Estimated by a model fitted to DFT

compound & functional & remark & work of separation [J m-2] \\
\hline
cubic MgS(100)/trigonal Tm$_{2}$O$_{2}$S(01$\bar{1}$1) junction & ML-estimated r2SCAN+rVV10 & - & 1 \\
P-421c Pd4S(100) on C2/m ZnV2O6(201) & ML-estimated r2SCAN+rVV10 & this method failed a lab check: work of separation & 1.07 \\
hexagonal Ru(10$\bar{1}$0)/tetragonal SnO(001) junction & ML-estimated r2SCAN+rVV10 & this method failed a lab check: work of separation & 2.02 \\
hexagonal Pr(0001)/tetragonal GeO$_{2}$(100) junction & ML-estimated r2SCAN+rVV10 & this method failed a lab check: work of separation & 3.08 \\
rhombohedral Ti$_{2}$O$_{3}$(0001)/rhombohedral Ga$_{2}$O$_{3}$(0001) junction & ML-estimated r2SCAN+rVV10 & this method failed a lab check: work of separation & 3.42 \\
trigonal V$_{6}$C$_{5}$(0001)/cubic MgPd(110) junction & ML-estimated r2SCAN+rVV10 & - & 3.08 \\
pyrite-type PdAs$_{2}$(111)/hexagonal Li$_{3}$P(10$\bar{1}$0) junction & ML-estimated r2SCAN+rVV10 & this method failed a lab check: work of separation & 1.37 \\
β-Mo$_{2}$N(001)/cubic LaH$_{2}$(110) junction & ML-estimated r2SCAN+rVV10 & - & 1.74 \\
orthorhombic Ni$_{3}$B(010)/rhombohedral Fe$_{2}$O$_{3}$(0001) junction & ML-estimated r2SCAN+rVV10 & this method failed a lab check: work of separation & 3.04 \\
cubic TiNiSn(110)/tetragonal AlInAs$_{2}$(100) [zincblende (110)] junction & ML-estimated r2SCAN+rVV10 & - & 2.52 \\
hexagonal Ti$_{2}$InN(10$\bar{1}$0)/orthorhombic BaAg$_{2}$(011) junction & ML-estimated r2SCAN+rVV10 & - & 0.9 \\
Im-3m Fe(111) on P21/m TaSe3(001) & ML-estimated r2SCAN+rVV10 & - & 2.19 \\
rhombohedral Ti$_{8}$C$_{5}$(0001)/cubic ZrO$_{2}$(111) junction & ML-estimated r2SCAN+rVV10 & this method failed a lab check: work of separation & 3.84 \\
Pm-3m YbPd(111) on Fm-3m Ag(100) & ML-estimated r2SCAN+rVV10 & - & 2.43 \\
bcc W(110)/orthorhombic YFeO$_{3}$(100) junction & ML-estimated r2SCAN+rVV10 & this method failed a lab check: work of separation & 2.56 \\
cubic LaRu$_{2}$(110)/rhombohedral B$_{6}$As(10$\bar{1}$1) junction & ML-estimated r2SCAN+rVV10 & this method failed a lab check: work of separation & 3.87 \\
orthorhombic antiperovskite Ba$_{3}$GeO(010)/tetragonal Ba$_{4}$As$_{2}$O(001) junction & ML-estimated r2SCAN+rVV10 & - & 0.86 \\
L12 NbIr$_{3}$(100)/monoclinic CuAl(001) junction & ML-estimated r2SCAN+rVV10 & - & 5.82 \\
cubic Mo$_{3}$Si(100)/orthorhombic MgGeN$_{2}$(100) junction & ML-estimated r2SCAN+rVV10 & this method failed a lab check: work of separation & 2.38 \\
WC-type ZrTe(10$\bar{1}$0)/orthorhombic KNbO$_{3}$(010) junction & ML-estimated r2SCAN+rVV10 & this method failed a lab check: work of separation & 0.6 \\
cubic LaRu$_{2}$(110)/orthorhombic LaGaO$_{3}$(001) junction & ML-estimated r2SCAN+rVV10 & this method failed a lab check: work of separation & 2.22 \\
Be(0001) on TiN(110) (rock salt structure) & ML-estimated r2SCAN+rVV10 & this method has passed no lab check, and failed one on pairs that react & 2.86 \\
rhombohedral Pt$_{2}$Te$_{3}$(0001)/hexagonal TaS$_{2}$(0001) junction & ML-estimated r2SCAN+rVV10 & - & 0.4 \\
tetragonal CaHCl(001)/tetragonal Cu$_{2}$S(100) junction & ML-estimated r2SCAN+rVV10 & - & 0.3 \\
hexagonal InGaO$_{3}$(0001)/trigonal Ag$_{2}$BaS$_{2}$(0001) junction & ML-estimated r2SCAN+rVV10 & - & 0.44 \\
tetragonal Co$_{2}$B(110)/bcc Mo(110) junction & ML-estimated r2SCAN+rVV10 & - & 5.35 \\
body-centered tetragonal In(001)/rhombohedral BaTiF$_{6}$(10$\bar{1}$0) junction & ML-estimated r2SCAN+rVV10 & this method failed a lab check: work of separation & 0.22 \\
hexagonal Tc(10$\bar{1}$1)/monoclinic Al$_{2}$Ge$_{2}$O$_{7}$(11$\bar{1}$) junction & ML-estimated r2SCAN+rVV10 & this method failed a lab check: work of separation & 1.2 \\
cubic YB$_{6}$(111)/cubic SrHg(110) junction & ML-estimated r2SCAN+rVV10 & - & 1.21 \\
tetragonal BaNb$_{4}$O$_{6}$(001)/cubic SiC$_{2}$N$_{4}$(100) junction & ML-estimated r2SCAN+rVV10 & this method failed a lab check: work of separation & 1.33 \\
β-Ba$_{2}$TiO$_{4}$(001)/tetragonal Rb$_{2}$CaH$_{4}$(001) junction & ML-estimated r2SCAN+rVV10 & - & 0.4 \\
orthorhombic NiSi(001)/L12 NbRh$_{3}$(100) junction & ML-estimated r2SCAN+rVV10 & - & 4.48 \\